a-Si₀.₉Sc₀.₁O₁.₉₅ on top of GaSb by ML-r2SCAN with hybrid band edges (remark: a learned potential made the glass; this method failed a lab check) → ΔEc (barrier for electrons) 3.89 eV
a-Ti₀.₇As₀.₃O₂.₁₅ on top of 4H-SiC by ML-r2SCAN with hybrid band edges (remark: a learned potential made the glass; this method failed a lab check) → ΔEc (barrier for electrons) 0.13 eV
a-B₂Hf₂O₇ on top of WSe₂ monolayer by ML-r2SCAN with hybrid band edges (remark: a learned potential made the glass; this method failed a lab check) → ΔEc (barrier for electrons) 1.74 eV
a-Zr₀.₈Ti₀.₂O₁.₇₁N₀.₁₉ on top of 4H-SiC by ML-r2SCAN with hybrid band edges (remark: a learned potential made the glass; this method failed a lab check) → ΔEc (barrier for electrons) -0.19 eV
amorphous Ta0.9Y0.1O2.4 on Ge by ML-r2SCAN with hybrid band edges (remark: a learned potential made the glass; this method failed a lab check) → ΔEc (barrier for electrons) 1.70 eV
a-Al₀.₇Y₀.₃O₀.₉₁N₀.₃₉ on top of SiGe₃ by ML-r2SCAN with hybrid band edges (remark: a learned potential made the glass; this method failed a lab check) → ΔEc (barrier for electrons) 1.97 eV
a-B₂Si₂O₇ on top of GaSb by ML-r2SCAN with hybrid band edges (remark: a learned potential made the glass; this method failed a lab check) → ΔEc (barrier for electrons) 4.19 eV
a-Zr₀.₈Ta₀.₂O₂.₁ on top of Ge by ML-r2SCAN with hybrid band edges (remark: a learned potential made the glass; this method failed a lab check) → ΔEc (barrier for electrons) 2.02 eV
a-AlSmO₃ on top of Ga₂AsP by ML-r2SCAN with hybrid band edges (remark: a learned potential made the glass; this method failed a lab check; 4f levels left out) → ΔEc (barrier for electrons) 1.72 eV
a-Al₂Hf₂O₇ on top of InP by ML-r2SCAN with hybrid band edges (remark: a learned potential made the glass; this method failed a lab check) → ΔEc (barrier for electrons) 2.89 eV
amorphous La0.6Ca0.4O1.6 on Si by ML-r2SCAN with hybrid band edges (remark: a learned potential made the glass; this method failed a lab check) → ΔEc (barrier for electrons) 1.63 eV
a-Si₀.₆Er₀.₄O₁.₈ on top of Si by ML-r2SCAN with hybrid band edges (remark: a learned potential made the glass; this method failed a lab check; 4f levels left out) → ΔEc (barrier for electrons) 2.20 eV
a-Ga₀.₆Ti₀.₄O₁.₄₆N₀.₁₆ on top of 4H-SiC by ML-r2SCAN with hybrid band edges (remark: a learned potential made the glass; this method failed a lab check) → ΔEc (barrier for electrons) -0.13 eV
amorphous Mg1O0.86N0.1 on monolayer MoTe2 by ML-r2SCAN with hybrid band edges (remark: a learned potential made the glass; this method failed a lab check) → ΔEc (barrier for electrons) 2.03 eV
a-P₀.₈B₀.₂O₂.₃ on top of InP by ML-r2SCAN with hybrid band edges (remark: a learned potential made the glass; this method failed a lab check) → ΔEc (barrier for electrons) 4.89 eV
a-Ta₀.₇Si₀.₃O₂.₃₅ on top of MoS₂ monolayer by ML-r2SCAN with hybrid band edges (remark: a learned potential made the glass; this method failed a lab check) → ΔEc (barrier for electrons) 1.23 eV
a-Ti₀.₈N₀.₂O₂.₁ on top of GaSb by ML-r2SCAN with hybrid band edges (remark: a learned potential made the glass; this method failed a lab check) → ΔEc (barrier for electrons) 0.76 eV
a-Nb₀.₆Sc₀.₄O₂.₁ on top of 4H-SiC by ML-r2SCAN with hybrid band edges (remark: a learned potential made the glass; this method failed a lab check) → ΔEc (barrier for electrons) -0.13 eV
amorphous Zn0.6Zr0.4O0.85N0.37 on monolayer WS2 by ML-r2SCAN with hybrid band edges (remark: a learned potential made the glass; this method failed a lab check) → ΔEc (barrier for electrons) 1.22 eV
amorphous ZrTiO4 on monolayer MoTe2 by ML-r2SCAN with hybrid band edges (remark: a learned potential made the glass; this method failed a lab check) → ΔEc (barrier for electrons) 0.44 eV
a-Pr₀.₈Ca₀.₂O₀.₈₅N₀.₃₇ on top of GaN by ML-r2SCAN with hybrid band edges (remark: a learned potential made the glass; this method failed a lab check; 4f levels left out) → ΔEc (barrier for electrons) 0.35 eV
a-Nb₀.₆Ho₀.₄O₂.₁ on top of 4H-SiC by ML-r2SCAN with hybrid band edges (remark: a learned potential made the glass; this method failed a lab check; 4f levels left out) → ΔEc (barrier for electrons) -0.26 eV
a-Ba₀.₇Ti₀.₃O₁.₃ on top of GaN by ML-r2SCAN with hybrid band edges (remark: a learned potential made the glass; this method failed a lab check) → ΔEc (barrier for electrons) 1.55 eV
amorphous Zr0.8Nb0.2O2.1 on Si by ML-r2SCAN with hybrid band edges (remark: a learned potential made the glass; this method failed a lab check) → ΔEc (barrier for electrons) 0.69 eV